Machine-learning estimates, not calculations

* Pnma MoGe2(001) on P42/mnm Ti2N(110): ML-estimated r²SCAN+rVV10 work of interfacial separation 4.24 J/m^2
* hexagonal Mg(10-10)/hexagonal ZrTe(11-20) junction: ML-estimated r²SCAN+rVV10 work of interfacial separation 1.17 J/m^2
* cubic Ni(110)/4H SiC(10-10) junction: ML-estimated r²SCAN+rVV10 (remark: this method failed a lab check: work of separation) work of interfacial separation 3.72 J/m^2
* orthorhombic Ni2Ge(100)/trigonal GeO2(10-11) junction: ML-estimated r²SCAN+rVV10 (remark: this method failed a lab check: work of separation) work of interfacial separation 1.53 J/m^2
* hexagonal Tc(0001)/tetragonal Mo5Ge3(110) junction: ML-estimated r²SCAN+rVV10 work of interfacial separation 4.78 J/m^2
* cubic ThRh3(100)/tetragonal Zr3Te(100) junction: ML-estimated r²SCAN+rVV10 work of interfacial separation 4.67 J/m^2
* cubic LuS(100)/cubic SrTl(100) junction: ML-estimated r²SCAN+rVV10 work of interfacial separation 1.12 J/m^2
* monoclinic As2Te3(201)/cubic MnS(100) junction: ML-estimated r²SCAN+rVV10 work of interfacial separation 0.42 J/m^2
* Fm-3m Ir(111) on I4/mcm Ni2B(101): ML-estimated r²SCAN+rVV10 work of interfacial separation 4.94 J/m^2
* orthorhombic V6Si5(010)/tetragonal MoSi2(001) junction: ML-estimated r²SCAN+rVV10 work of interfacial separation 3.32 J/m^2
* F-43m GaAs(111)B on F-43m ZnSe(111)A: ML-estimated r²SCAN+rVV10 work of interfacial separation 1.88 J/m^2
* cubic Nb3Sn(100)/cubic YN(100) junction: ML-estimated r²SCAN+rVV10 (remark: this method failed a lab check: work of separation) work of interfacial separation 2.12 J/m^2
* cubic ZrMo2(100)/orthorhombic MgGeN2(010) junction: ML-estimated r²SCAN+rVV10 (remark: this method failed a lab check: work of separation) work of interfacial separation 3.32 J/m^2
* Fm-3m Au(100) on Pm-3m RuAl(100): ML-estimated r²SCAN+rVV10 work of interfacial separation 4.21 J/m^2
* cubic Li(100)/orthorhombic OsSb2(101) junction: ML-estimated r²SCAN+rVV10 (remark: this method failed a lab check: work of separation) work of interfacial separation 2.08 J/m^2
* rhombohedral Bi(0001)/trigonal CaMg2Sb2(0001) junction: ML-estimated r²SCAN+rVV10 (remark: this method failed a lab check: work of separation) work of interfacial separation 0.57 J/m^2
* cubic Al(110)/rhombohedral PtCoO2(0001) junction: ML-estimated r²SCAN+rVV10 work of interfacial separation 5.72 J/m^2
* cubic LuNiSb(110)/cubic ZnTe(110) junction: ML-estimated r²SCAN+rVV10 work of interfacial separation 1.7 J/m^2
* orthorhombic Sr2Ta2O7(010)/orthorhombic NdGaO3(100) junction: ML-estimated r²SCAN+rVV10 work of interfacial separation 1.29 J/m^2
* hexagonal PtSn(10-11)/cubic PaAs(100) junction: ML-estimated r²SCAN+rVV10 work of interfacial separation 2.38 J/m^2
* Li(110) coating on MgB-terminated MgB2(10−14): ML-estimated r²SCAN+rVV10 (remark: this method has passed no lab check, and failed one on pairs that react) work of separation (WoS) 2.02 J/m^2
* cubic NiSi2(110)/cubic Na2O(110) junction: ML-estimated r²SCAN+rVV10 (remark: this method failed a lab check: work of separation) work of interfacial separation 1.81 J/m^2
* cubic VIr3(100)/cubic KCl(100) junction: ML-estimated r²SCAN+rVV10 (remark: this method failed a lab check: work of separation) work of interfacial separation 0.57 J/m^2
* Pm-3n W(100) on I4/m Ti5Te4(100): ML-estimated r²SCAN+rVV10 work of interfacial separation 1.87 J/m^2